Surrogate-model predictions

Crystal; Theory; Remark; Work of separation [J/m2]
Cmcm FeAl6(001) on F-43m TiCoSb(110); ML-estimated r2SCAN+rVV10; this method failed a lab check: work of separation; 2.6
Al(111) on a zabuyelite-structured Li2CO3(001) substrate; ML-estimated r2SCAN+rVV10; this method failed a lab check: a work of adhesion's change between two substrates; 0.3
cubic LiI(111)/cubic PbSe(100) interface; ML-estimated r2SCAN+rVV10; -; 0.4
tetragonal Cu2HgSiTe4(001)/orthorhombic SiSe2(010) interface; ML-estimated r2SCAN+rVV10; -; 0.4
L12 ThRh3(111)/β-TeO3(0001) interface; ML-estimated r2SCAN+rVV10; this method failed a lab check: work of separation; 4.1
orthorhombic Mo2C(101)/orthorhombic SrGd2O4(100) interface; ML-estimated r2SCAN+rVV10; this method failed a lab check: work of separation; 1.6
Fddd TiSi2(001) on P63/mmc MnTe(10-12); ML-estimated r2SCAN+rVV10; this method failed a lab check: work of separation; 1.3
Pm-3m MgAg(110) on P-3m1 SnS2(0001); ML-estimated r2SCAN+rVV10; this method failed a lab check: work of separation; 1.2